The numbers that follow are not calculations or measurements: all are machine-learned estimates of what the specified method would give. Some random noise has been added.

We report the ML-predicted HSE06 pairwise binding energy for a defect pair in rock-salt MgO with an interstitial Ti atom next to an extra C atom between lattice sites (remark: all defects neutral) as 6.1 eV.
Q: What is the ML-predicted HSE06 vacancy-dopant cluster binding energy (amount by which the neutral cluster lies below all its isolated neutral parts) for a vacancy whose nearest neighbours include three Se and one Zn in Ge? A: 7.1 eV.
ML-predicted HSE06 predicts the pairing energy (isolated neutral defects minus neutral pair, positive if bound) for the first-neighbour pair formed by a single Cl interstitial and an extra Ru atom between lattice sites in Si to be about 0.8 eV.
When one Fe atom in an interstitial position at the interface of Si(001) with an overlayer of Cr3Si (remark: an idealized interface) is treated with ML-predicted r2SCAN, the best-site segregation energy (interface minus semiconductor interior) is -3.2 eV.
ML-predicted HSE06 | one N atom in an interstitial position bound to a single B4V defect in germanium | neutral-interstitial binding energy | 4.02 eV
System: an extra Co atom between lattice sites as a nearest neighbour of the Na_Si substitutional defect in SiGe, ordered as zinc blende (the real alloy is random) (remark: all defects neutral); functional: ML-predicted HSE06; pair binding energy: 2.20 eV.
With ML-predicted r2SCAN, the segregation energy per atom (most stable interface position minus a position inside the semiconductor) for an interstitial Fe atom at the interface of Si(110) with an overlayer of BaGe6 (remark: an idealized interface) is -0.86 eV.
For reference, the ML-predicted HSE06 defect-pair binding energy for the V_Si defect immediately neighbouring the Ru_Si substitutional defect in 4H-SiC (remark: all defects neutral) is about 1.29 eV.
ML-predicted r2SCAN | Zn(0001) bonded to AlF3(11-20) (rhombohedral trifluoride structure) with Al at an areal density of 3.6 nm^-2 in between (remark: not checked against measurements) | relaxed work of separation (cost per unit area of detaching the film, with the impurity on the more favourable face) | 0.35 J/m²
